crystal & symmetry & method & elastic modulus c33 [GPa] \\
\hline
Ba3O5 & C2/m & ML-r2SCAN meta-GGA & 111 \\